Estimates, from a fitted model

Columns: ML-estimated bandgap [electron-volts]; ML-estimated Debye θ [kelvin]
Sr0.05Eu0.95HgGeSe4 2.0 171
Cd0.8Cr0.1In2Ag0.1Te4 0.9 159
La$_{5}$ClO$_{7}$ 5.2 348
Tl$_{2}$Ga$_{2}$OS$_{3}$ 2.6 190
NaTmTe0.16S1.84 [R-3m] 3.4 292
Sr$_{2}$FeAg$_{2}$Br$_{6}$Cl$_{2}$ 2.7 165
Ga6SbP5 1.8 395
CsLiZrSe$_{3}$ 1.5 190
Cd$_{3}$Si$_{0.45}$Ge$_{0.55}$O 0.74 197
S3TbYb 1.8 271
RbAgS 2.1 178
Cr$_{1.4}$Al$_{0.6}$ScNbS$_{7}$ 0.8 366
GdCoAsO$_{5}$ 3.4 390
YBaAsO 1.4 274
SrIBr 5.5 156
InSCl$_{3}$ 3.3 158